Surrogate-model predictions

At the ML-HSE06 level, N on Ge's site next to interstitial vanadium (V, which isn't a vacancy) in diamond-cubic Ge (Fd-3m) shows an E_bind (positive if bound) for N(Ge)^{0} + vanadium(i)^{+1} ⇌ (N(Ge)–vanadium(i))^{+1} of 1.72 eV.

According to estimated HSE06, the Mg-on-Sc substitution and the C-on-O substitution side by side in C-type Sc2O3 has a binding energy (attraction positive) for C_O(0) + Mg_Sc(-1) → C_O–Mg_Sc(-1) of 0.22 eV.

According to ML-estimated HSE06, interstitial Fe atoms, q = +2 in monoclinic ZrO2 has a migration barrier of 3.03 eV.

According to ML-estimated HSE06, Mo on Ge's site next to interstitial vanadium (V, which isn't a vacancy) in alpha-quartz GeO2 (P3121) (remark: shallow levels aren't counted) has a trap level E_t − E_v (+2/+1) of 2.73 eV.